README: all listed values are machine-learned estimates of what the stated method would give and should not be cited as calculations or measurements. Some random noise has been added.

Applied to the a-Ga0.7La0.3O1.5/Si(100) heterointerface hosting an extra Ti atom between lattice sites (remark: an idealized interface; a learned potential made the glass), surrogate DFT (r2SCAN) gives the segregation energy (best interface site versus semiconductor bulk, negative values favour pile-up) as -2.7 eV.
With surrogate DFT (r2SCAN), the segregation energy (best interface site versus semiconductor bulk, negative values favour pile-up) for GdSi2 on Si(100) with one Mn atom in an interstitial position at the interface (remark: an idealized interface) is about -3.04 eV.
Question: For Te at a site normally held by Si at an interface site in the Ta2Si/SiGe(100) stack (remark: an idealized interface), what is the segregation energy in surrogate DFT (r2SCAN)? Answer: -1.7 eV.
We consider the La3Se4/Ge(100) interface with interstitial Ta (remark: an idealized interface), for which the surrogate DFT (r2SCAN) best-site segregation energy is about -1.5 eV.
The surrogate DFT (r2SCAN) value of the bulk-to-interface segregation energy for Nb5Si3 on SiGe(100) with a single B interstitial at the interface (remark: an idealized interface) is -3.6 eV.
Estimated best-site segregation energy for Te at a site normally held by Ge where MgGa2 (relaxed from COD 1523559) meets Ge(100) (remark: an idealized interface) (surrogate DFT (r2SCAN)): -1.3 eV.
Modelling interstitial Au at the Er3Si5/Si(110) interface (remark: an idealized interface) with surrogate DFT (r2SCAN), one finds that the interfacial dopant segregation energy is -3.70 eV.
Within the surrogate DFT (r2SCAN) approximation, the dopant segregation energy (positive if the dopant prefers the semiconductor interior to every interface site) for P at a site normally held by Si at the interface that SiGe(100) forms with Nb (remark: an idealized interface) takes the value about -1.56 eV.
Using surrogate DFT (r2SCAN), we find that the interface segregation energy (referenced to the dopant inside the semiconductor, negative if the best interface site attracts it) for the As-on-Si substitution at the interface of SiGe(110) with an overlayer of Ni2Si (remark: an idealized interface) is about -0.5 eV.
For an interstitial Mo atom at the boundary between SiGe(100) and a film of Ru2Si (remark: an idealized interface), the best-site segregation energy (interface minus semiconductor interior) at the surrogate DFT (r2SCAN) level of theory is about -1.8 eV.
Surrogate DFT (r2SCAN) segregation energy (energy change on moving the dopant from inside the semiconductor to its most stable interface site) for S substituting for Si located at the Si(100)/YGa6 (relaxed from COD 1523759) boundary (remark: an idealized interface): about -2.1 eV.
Surrogate DFT (r2SCAN) puts the segregation energy (final minus initial energy as the dopant leaves the semiconductor interior for the best interface site) for Ti at an interstitial site at the interface that Ge(110) forms with MoSi2 (MoSi2 type) (remark: an idealized interface) at -2.2 eV.
In the case of a single Co interstitial at the plane of contact between Os and Si(110) (remark: an idealized interface), the interface segregation energy (lowest-energy interface site minus semiconductor bulk site) from surrogate DFT (r2SCAN) is -1.98 eV.
Surrogate DFT (r2SCAN) bulk-to-interface transfer energy (dopant energy at the best interface site minus that in the semiconductor) for an extra Ru atom between lattice sites at the junction of Sc and Ge(100) (remark: an idealized interface): -2.3 eV.
The surrogate DFT (r2SCAN) prediction for the interface segregation energy of Pt (fcc) on Si(100) with a substitutional In atom at the interface (remark: an idealized interface) is -1.5 eV.
With surrogate DFT (r2SCAN), the interface segregation energy (referenced to the dopant inside the semiconductor, negative if the best interface site attracts it) for an extra W atom between lattice sites where Mo2B meets Ge(111) (remark: an idealized interface) is -3.5 eV.
